Estimated by a model fitted to DFT

Calculations on substitutional zirconium on the indium sublattice paired with a Ni_i interstitial in zinc-blende InP with surrogate HSE06 yield an equilibrium binding energy at the valence band's top of -0.57 eV.
Calculations on a complex of a F_Ge substitution and a lutetium atom occupying a germanium site in zinc-blende SiGe (F-43m) (an ordered alloy) with surrogate HSE06 yield an energy released by the reaction F_Ge(+2) + Lu_Ge(-1) → F_Ge–Lu_Ge(+1) of 1.45 eV.
Calculations on a complex of Fe occupying one Zr site and F substituting for O at nearest-neighbour separation in monoclinic ZrO2 (P21/c) with ML-estimated HSE06 yield a E_B (neutral) of 4.24 eV.
Calculations on O at a site normally held by S and P occupying one W site on neighbouring sites in bulk 2H-WS2 with ML-HSE06 yield a binding energy at E_F = mid-gap of 0.14 eV.
With ML-HSE06, we obtain for La on the Al site paired with a Ta_Al substitution in α-Al2O3 (R-3c) a fixed-charge binding energy (q = 0) of 0.47 eV.
Calculations on As on O's site next to B on Si's site in α-quartz SiO2 with ML-estimated HSE06 yield a binding energy (attraction positive) for As_O(+2) + B_Si(+1) → As_O–B_Si(+3) of 5.03 eV.
With ML-predicted HSE06, we obtain for Sn on Mg's site next to interstitial Li in MgO (Fm-3m) a fixed-charge binding energy (q = +3) of -0.85 eV.
Calculations on a Br atom occupying an O site next to a H interstitial in wurtzite ZnO (P63mc) with estimated HSE06 yield a neutral complex dissociation energy of -0.5 eV.
With estimated HSE06, we obtain for a nearest-neighbor pair of titanium substituting for tungsten and a hafnium atom occupying a tungsten site in bulk 2H-WSe2 a defect-pair binding energy for Hf_W(0) + Ti_W(0) → Hf_W–Ti_W(0) of 0.2 eV.
With ML-HSE06, we obtain for a complex of substitutional barium on the silicon sublattice and oxygen on the carbon site in 4H-SiC a neutral complex dissociation energy of 5.66 eV.
Calculations on the first-neighbour pair formed by substitutional Si on the O site and substitutional Zr on the Hf site in ferroelectric orthorhombic HfO2 with estimated HSE06 yield a pair binding energy at total charge -2 of 0.17 eV.
With ML-estimated HSE06, we obtain for F at an O site paired with a Zr_Hf substitution in HfZrO4 (Pc) (an ordered alloy) a binding energy for E_F pinned at mid-gap of 0.01 eV.